crystal	space group	system	theory	remark	donor level (1+/0) below E_c [eV]
monoclinic AgInTeSe	#9	dysprosium replacing indium	ML-HSE	further charges may be stable; 4f levels left out	1.01
hexagonal MgTe	#194	gallium replacing tellurium	ML-DD-RSH-CAM	further charges may be stable	0.82
orthorhombic Ba5Nb2O10	#36	lanthanum replacing barium	ML-r²SCAN with HSE06 band edges	further charges may be stable	0.40
monoclinic Ca2MgTi12O27	#5	vanadium replacing titanium	ML-r²SCAN with HSE06 band edges	further charges may be stable	2.16
tetragonal Li8N2Se	#109	nickel replacing lithium	ML-r²SCAN with HSE06 band edges	further charges may be stable	1.49
tetragonal LiCuZnGeS4	#82	antimony replacing germanium	ML-r²SCAN+rVV10 with HSE06 band edges	further charges may be stable	1.33
Ba2ZnGa2Te5S	I-42m	interstitial H	ML-r²SCAN+rVV10 with HSE06 band edges	further charges may be stable	0.30
cubic CdZn7Se8	#216	aluminum replacing zinc	ML-r²SCAN with HSE06 band edges	further charges may be stable	0.01
monoclinic BeP2	#15	barium replacing phosphorus	ML-HSE	further charges may be stable	0.96
monoclinic Ca2SbF	#14	carbon replacing antimony	ML-r²SCAN+rVV10 with HSE06 band edges	further charges may be stable	1.54
MgHg2S3	Imm2	interstitial H	ML-DD-RSH-CAM	further charges may be stable	0.06
Y2Hf2O5Se2	I4/mmm	F on Se's site	ML-HSE	further charges may be stable	0.11
orthorhombic ZrSnS3	#62	indium replacing tin	ML-r²SCAN+rVV10 with HSE06 band edges	further charges may be stable	0.91
tetragonal SnSe2	#122	silver replacing tin	ML-HSE	further charges may be stable	1.62
TlRb2Sb	Fm-3m	Sr on Rb's site	ML-HSE	further charges may be stable	0.03
hexagonal GeC	#186	aluminum replacing carbon	ML-HSE	further charges may be stable	1.59
triclinic Ba3Ta2O2(PO4)4	#2	native oxygen interstitial	ML-DD-RSH-CAM	further charges may be stable	4.79
chalcopyrite AlGaP2	-	native phosphorus interstitial	ML-HSE	further charges may be stable	1.18
orthorhombic AlInGa3N5	#43	tellurium replacing nitrogen	ML-r²SCAN with HSE06 band edges	further charges may be stable	0.01
orthorhombic RbHgScTe3	#63	fluorine replacing tellurium	ML-DD-RSH-CAM	further charges may be stable	0.73
tetragonal ZnSiP2	#122	antisite silicon on the zinc sublattice	ML-r²SCAN with HSE06 band edges	further charges may be stable	0.25
trigonal GeSi3O8	#154	cobalt replacing germanium	ML-HSE	further charges may be stable	5.96
AgAlO2	Pna21	Ti on Al's site	ML-HSE	further charges may be stable	0.05
rhombohedral BiInSe3	#160	interstitial hydrogen atom	ML-HSE	further charges may be stable	0.00